Estimates, from a fitted model

The ML-estimated Debye temperature of CaMg(GeO3)2 is 467 K (room temperature).